Approximate values: calculated results with some random noise added.

Our approximate HSE estimate of the binding energy (positive if they attract) (between neutral defects) for a Se substitutional complexed with a Sn substitutional (SeSi–SnSi) in diamond cubic Si (#227) is about 0.26 eV.
Our approximate HSE estimate of the binding energy (positive if they attract) (between neutral defects) for Cl on O's site next to Na on Zn's site in wurtzite ZnO (P63mc) (remark: a level of Na_Zn may be missing) is about 3.47 eV.
Method: approximate HSE; property: binding energy (positive if they attract) (between neutral defects); structure: O at the S position complexed with Se at the S position (OS–SeS) in 2H-MoS2; value: 0.19 eV.
The approximate HSE data give the binding energy (positive if they attract) (between neutral defects) for O at the N position complexed with an O interstitial defect (O_{N}–O_{i}) in β-Si3N4 (#176) (remark: the host may rearrange around O_N(0)) as 3.6 eV.
